Machine-learning estimates, not calculations

According to estimated r2SCAN+rVV10, a film of tetragonal Mo5Si3(110) on cubic Mg2Sn(110) (remark: this method failed a lab check: work of separation) has a work of interfacial separation of 2.15 J/m^2. At the estimated r2SCAN+rVV10 level, Fm-3m ThGe(100) on P-3m1 Er2O2Se(01-11) (remark: this method failed a lab check: work of separation) shows a work of interfacial separation of 1.1 J/m^2.